Machine-learning estimates, not calculations

formula, functional, remark, work of separation [J/m²]
Ti5Si3 (0001) (P6_3/mcm) deposited on Si (111) (Fd-3m), ML-predicted r²SCAN+rVV10, this method failed a lab check: work of separation, 3.4
R-3c Ti2O3(11-20) on P63/mmc Ti(10-11), ML-predicted r²SCAN+rVV10, -, 3.6
Fm-3m Ni(111) on P4mm BaTiO3(110), ML-predicted r²SCAN+rVV10, this method failed a lab check: work of separation, 1.2
La (0001) (P6_3/mmc) deposited on NbGa3 (101) (I4/mmm), ML-predicted r²SCAN+rVV10, -, 3
Hf3AlN (001) (Cmcm) deposited on LaNbO4 (110) (C2/c), ML-predicted r²SCAN+rVV10, this method failed a lab check: work of separation, 1.4
Hf2S (0001) (P6_3/mmc) deposited on RbSmO2 (10-11) (R-3m), ML-predicted r²SCAN+rVV10, this method failed a lab check: work of separation, 0.9
Nb(110) on Mo2N(001) (anti-anatase structure), ML-predicted r²SCAN+rVV10, "this method has passed no lab check, and failed one on pairs that react", 4.1
LuN (100) (Fm-3m) deposited on GaN (110) (F-43m), ML-predicted r²SCAN+rVV10, -, 1.1
W2C (010) (Pbcn) deposited on CoSi (111) (P2_13), ML-predicted r²SCAN+rVV10, -, 4.7
NbAs (101) (I4_1md) deposited on InN (0001)A (P6_3mc), ML-predicted r²SCAN+rVV10, this method failed a lab check: work of separation, 3.2
Im-3m Li(110) on Cmcm Pd3Te2(010), ML-predicted r²SCAN+rVV10, -, 2.1
Nb2C (100) (Pnma) deposited on MoSe2 (0001) (P6_3/mmc), ML-predicted r²SCAN+rVV10, this method failed a lab check: work of separation, 1.5
RuAl (100) (Pm-3m) deposited on Hf3Ge (100) (P4_2/n), ML-predicted r²SCAN+rVV10, -, 5.9
MnPd (110) (P4/mmm) deposited on Gd2BiO2 (101) (I4/mmm), ML-predicted r²SCAN+rVV10, -, 1.9
ZrMo2 (100) (Fd-3m) deposited on NbAs (001) (I4_1md), ML-predicted r²SCAN+rVV10, -, 4.4
PdCoO2 (01-15) (R-3m) deposited on TiIr3 (111) (Pm-3m), ML-predicted r²SCAN+rVV10, -, 3.1
Cu3Al (001) (Pmmn) deposited on YVO4 (110) (I4_1/amd), ML-predicted r²SCAN+rVV10, this method failed a lab check: work of separation, 0.8
Cmcm CaAg(111) on Im-3m Ir3Ge7(110), ML-predicted r²SCAN+rVV10, -, 2.1
Fm-3m ScS(100) on P42/nmc HfO2(100), ML-predicted r²SCAN+rVV10, this method failed a lab check: work of separation, 1.2
CuSe2 (101) (Pnnm) deposited on BiS2 (10-1) (C2/m), ML-predicted r²SCAN+rVV10, this method failed a lab check: work of separation, 0.4
RbErO2 (0001) (R-3m) deposited on Al4C3 (0001) (R-3m), ML-predicted r²SCAN+rVV10, -, 0.3
Ce (111)/HfN (001) (rock salt structure), ML-predicted r²SCAN+rVV10, "this method has passed no lab check, and failed one on pairs that react", 2.6
SrHg (110) (Pm-3m) deposited on TiH2 (112) (I4/mmm), ML-predicted r²SCAN+rVV10, -, 1.4
YRh2 (110) (Fd-3m) deposited on RuAl (100) (Pm-3m), ML-predicted r²SCAN+rVV10, -, 4.4